Rough figures, taken from calculations and perturbed at random

| crystal | symmetry | system | method | remark | result |
|---|---|---|---|---|---|
| 4H-SiC | - | F–P complex (F$_{C}$–P$_{Si}$) | approximate HSE06 | - | binding energy E$_b$ for neutral pair from neutral constituents (> 0 is attractive) 1.77 eV |
| w-AlN | - | H–H complex (H$_{i}$–H$_{i}$) | approximate HSE06 | - | binding energy E$_b$ for (H$_{i}$-H$_{i}$)[2+] formed from H$_{i}$[+] + H$_{i}$[+] (> 0 is attractive) -0.16 eV |
| α-Al$_2$O$_3$ | R$\bar{3}$c, rhombohedral | La–Zr complex (La$_{Al}$–Zr$_{Al}$) | approximate HSE06 | - | transition level ε(+/0) measured from the VBM 5.76 eV |
| α-quartz GeO$_2$ | - | Mg incorporated on the Ge sublattice (Mg$_{Ge}$) | approximate HSE06 | the host may rearrange around Mg_Ge(0) | transition level ε(0/-) measured from the VBM 2.2 eV |
| Ge | Fd$\bar{3}$m, cubic | As$_{i}$ migration, diamond-cubic, +1 charge state | approximate r2SCAN | - | 3D migration barrier 0.24 eV |
| MgO | Fm-3m | Pt migration by the interstitial mechanism, rock-salt, charge +2 | approximate r2SCAN | - | 3D migration barrier 0.12 eV |
| wurtzite ZnO | P6$_3$mc, hexagonal | Ag–Zn complex (Ag$_{Zn}$–Zn$_{i}$) | approximate HSE06 | - | binding energy E$_b$ for neutral pair from neutral constituents (> 0 is attractive) 3.38 eV |
| ZrO$_2$ | P2$_1$/c, monoclinic | In$_{i}$ migration, monoclinic, +3 charge state | approximate r2SCAN | - | migration barrier in the ($\bar{1}$ 0 2) plane 2.28 eV |
| Y$_2$O$_3$ | Ia$\bar{3}$, cubic | diffusion of the Ca$_{Y}$-V$_{Y}$ complex, bixbyite, -4 charge state | approximate r2SCAN | The guest and the vacancy have formal charges of one sign, so they may repel, and be kept together only by the definition | 3D migration barrier 2.28 eV |
| β-Ga$_2$O$_3$ | - | Ca–N complex (Ca$_{Ga}$–N$_{O}$) | approximate HSE06 | - | binding energy E$_b$ for (Ca$_{Ga}$-N$_{O}$)[2-] formed from Ca$_{Ga}$[-] + N$_{O}$[-] (> 0 is attractive) -0.78 eV |
| α-quartz SiO2 | P3221 | C on Si's site next to Zr on Si's site | approximate HSE06 | - | binding energy E$_b$ for neutral pair from neutral constituents (> 0 is attractive) 0.86 eV |
| BAs | F$\bar{4}$3m, cubic | Mo$_{i}$ migration, zinc-blende, +1 charge state, unpaired electrons: 1 | approximate r2SCAN | If the spin changes on the way, to 3 unpaired electrons, the barrier in r2SCAN could be as low as 3.10 eV; If the spin changes on the way, to 3 unpaired electrons, the barrier in HSE06 could be as low as 3.05 eV | 3D migration barrier 3.65 eV |
| α-GaN | - | Sc–vacancy complex (Sc$_{Ga}$–V$_{Ga}$) | approximate HSE06 | Sc_Ga–v_Ga can rearrange into a lower defect | binding energy E$_b$ for (Sc$_{Ga}$-V$_{Ga}$)[3-] formed from Sc$_{Ga}$[0] + V$_{Ga}$[3-] (> 0 is attractive) 0.58 eV |
| diamond cubic Si | Fd$\bar{3}$m, cubic | Te-vacancy complex (Te$_{Si}$–V$_{Si}$) | approximate HSE06 | the host may rearrange around v_Si(-2) | binding energy E$_b$ for (Te$_{Si}$-V$_{Si}$)[-] formed from Te$_{Si}$[+] + V$_{Si}$[2-] (> 0 is attractive) 2.72 eV |
| α-BeO | - | vacancy–H complex (V$_{O}$–H$_{i}$) | approximate HSE06 | - | binding energy E$_b$ for neutral pair from neutral constituents (> 0 is attractive) 2.73 eV |
| zinc-blende SiGe | F$\bar{4}$3m, cubic | vacancy–H complex (V$_{Si}$–H$_{i}$), ordered mixed crystal | approximate HSE06 | - | binding energy E$_b$ for E$_F$ at midgap (> 0 is attractive) 1.54 eV |
| monoclinic HfO$_2$ | P2$_1$/c, monoclinic | Mg–Sc complex (Mg$_{Hf}$–Sc$_{Hf}$) | approximate HSE06 | the host may rearrange around Mg_Hf–Sc_Hf(+2); the host may rearrange around Mg_Hf(+2); the host may rearrange around Sc_Hf(+1) | binding energy E$_b$ for Fermi level at the host's own trapped hole's level (> 0 is attractive) 0.58 eV |
| InGaZnO$_4$ | P2/m, monoclinic | N–vacancy complex (N$_{O}$–V$_{Zn}$), ordered mixed crystal | approximate HSE06 | N_O–v_Zn can rearrange into a lower defect | binding energy E$_b$ for E$_F$ at the CBM (> 0 is attractive) -1.23 eV |
| ZnTe | F$\bar{4}$3m, cubic | Ni$_{i}$ migration, zinc-blende, +1 charge state, unpaired electrons: 1 | approximate r2SCAN | By the program's test, r2SCAN's top is a crossing of two electronic states, and not a smooth saddle | 3D migration barrier 0.34 eV |
| rutile TiO$_2$ | P4$_2$/mnm, tetragonal | Ga incorporated on the Ti sublattice (Ga$_{Ti}$) | approximate HSE06 | sensitive to the host's soft mode | transition level ε(0/-) measured from the VBM 0 eV |
| ZnSe | F$\bar{4}$3m, cubic | In$_{i}$ migration, zinc-blende, +3 charge state | approximate r2SCAN | - | 3D migration barrier 1.55 eV |
| BN | P6$_3$/mmc, hexagonal | diffusion of the C$_{N}$-V$_{N}$ complex, hexagonal, neutral | approximate r2SCAN | - | 3D migration barrier 5.66 eV |
| bixbyite In$_2$O$_3$ | - | Si–Zr complex (Si$_{In}$–Zr$_{In}$) | approximate HSE06 | - | binding energy E$_b$ for E$_F$ at the CBM (> 0 is attractive) -0.21 eV |
| zinc-blende GaP | - | Zn–H complex (Zn$_{Ga}$–H$_{i}$) | approximate HSE06 | - | binding energy E$_b$ for neutral pair from neutral constituents (> 0 is attractive) 2.52 eV |